- Y2Ir4ZnGe3 [P-4m2]: ML-DFT-r2SCAN bulk modulus 169 GPa
- In0.5Ga0.5P/MgS0.875Te0.125 on GaP(001): ML-HSE06 + SOC (remark: this method failed a lab check) hole barrier from the first layer into the second 1.00 eV
- monoclinic NaVOBr<sub>4</sub> [C2]: ML-r2SCAN+rVV10 mean electron mass 3.0 electron masses
- cubic Ti<sub>2</sub>N [Fd-3m]: ML-DFT-r2SCAN resistivity at 300 K 42.8 μΩ cm
- single-layer GeSe/VN (100): ML-r2SCAN+rVV10 with HSE06 band edges (remark: this method failed a lab check) electron barrier 0.42 eV
- tetragonal KV<sub>2</sub>O<sub>4</sub> [P4/mmm]: ML-r2SCAN+rVV10 energy of formation -2.50 eV per atom
- Ba4HfSnTe4Se4 [C2]: ML-DFT-HSE06 electronic permittivity 6.61
- trigonal NiCuIn<sub>2</sub> [P-3m1]: ML-DFT-r2SCAN shear modulus 39.8 GPa
- LaInO<sub>3</sub>/LaSc<sub>x</sub>Y<sub>1−x</sub>O<sub>3</sub> (x = 0.25), (001) orientation, at the in-plane lattice constant of BiYO<sub>3</sub>: an ML model of a dielectric-dependent hybrid + SOC (remark: this method failed a lab check) hole barrier from the first layer into the second 0.17 eV
- Cs2Na2ThSe4 [R-3c], temperature: 300: ML-r2SCAN+rVV10 mean lattice thermal conductivity with one isotope of each element at 300 K by the Boltzmann equation in r2SCAN 1.28 W/(m K)
- orthorhombic Zr<sub>2</sub>Re<sub>7</sub>N<sub>14</sub> [C222<sub>1</sub>], neutral nitrogen vacancy, nitrogen-rich environment: ML-DFT-r2SCAN defect formation energy 0.56 eV
- tetragonal BaZrO<sub>3</sub> [I4/mcm], chlorine-for-oxygen substitution, in the growth limit that most favours this defect: ML-r2SCAN with HSE06 band edges (remark: further charges may be stable) formation energy with Fermi level in mid gap 0.86 eV
- CaLaPdSi3 [Fmmm]: ML-DFT-r2SCAN plasma frequency 2.00 eV
- orthorhombic ZnAl<sub>2</sub>GeO<sub>6</sub> [Aem2]: ML-DFT-r2SCAN predicted band gap 3.54 eV
- YC2 on GaN(0001): ML-r2SCAN with HSE06 band edges (remark: this method failed a lab check) electron barrier 0.54 eV
- hexagonal La<sub>2</sub>InTe(10-10) [P6<sub>3</sub>/mmc]: ML-BEEF-vdW, on RPBE's structures adsorption energy of O by BEEF-vdW -2.23 eV
- rhombohedral MgCN<sub>2</sub> (01-12) covered by rhombohedral Y<sub>2</sub>C (10-14): ML-r2SCAN+rVV10 with HSE06 band edges (remark: this method failed a lab check) electron barrier 1.46 eV
- hexagonal AlN (10-10)/β-BeO<sub>2</sub>H<sub>2</sub> (011) junction: ML-r2SCAN+rVV10 (remark: this method failed a lab check) work of separation 1.44 J/m²
- monoclinic BaMg<sub>2</sub>Ga<sub>4</sub>O<sub>9</sub> [Cm]: ML-DFT-r2SCAN energy of formation -2.47 eV per atom
- orthorhombic Na<sub>3</sub>Bi<sub>5</sub>Se<sub>2</sub>O<sub>16</sub> [Cmme]: ML-r2SCAN+rVV10 energy of formation -1.26 eV per atom
- triclinic RaCu<sub>2</sub>S<sub>2</sub> [P1]: ML-r2SCAN+rVV10 mean lattice thermal conductivity with one isotope of each element at 300 K by the Boltzmann equation in r2SCAN 0.94 W/(m K)
- orthorhombic Rh<sub>6</sub>ZnGa<sub>5</sub> [Cmmm]: ML-DFT-r2SCAN resistivity at 300 K 6.1 μΩ cm
- orthorhombic Si<sub>6</sub>H<sub>8</sub>MnO<sub>4</sub>S<sub>2</sub> [P2<sub>1</sub>2<sub>1</sub>2]: ML-r2SCAN+rVV10 (remark: without LO-TO splitting) top optical phonon 2766 cm⁻¹
- rhombohedral ordered Rb<sub>0.5</sub>K<sub>0.5</sub>GaH<sub>4</sub> [R-3]: ML-DFT-r2SCAN bulk modulus 10.4 GPa
- Sc2MnAg3B6Os4 [P63/mmc]: ML-DFT-r2SCAN shear modulus 90 GPa
- orthorhombic VRu<sub>2</sub>Rh<sub>5</sub>(012) [Fmm2]: ML-DFT-r2SCAN work function 4.83 eV
- a-Te<sub>60</sub>As<sub>28</sub>Se<sub>12</sub>: ML-r2SCAN with HSE06's shift (remark: a learned potential made the glass; this method failed a lab check) predicted Tauc gap 0.70 eV
- a-Se<sub>64</sub>As<sub>36</sub>: ML-r2SCAN+D3 (remark: a learned potential made the glass) formation energy -0.01 eV/atom
- cubic Y<sub>2</sub>Ru<sub>2</sub>O<sub>7</sub> [Fd-3m], oxygen diffusion via vacancies, ion charge: -2, path: the easiest: ML-r2SCAN on a learned potential's paths migration barrier 0.75 eV
- orthorhombic Mg<sub>2</sub>Pt [Cmcm]: ML-DFT-PBEsol resistivity at 300 K 8.5 μΩ cm
- rhombohedral Ti<sub>2</sub>ReC<sub>3</sub>(10-10) [R32]: ML-DFT-r2SCAN surface energy 2.70 J/m²
- rhombohedral Mg<sub>2</sub>P<sub>2</sub>O<sub>7</sub> [R32], molybdenum-for-magnesium substitution: ML-r2SCAN with HSE06 band edges (remark: further charges may be stable) transition level above valence band (0/-1) 6.43 eV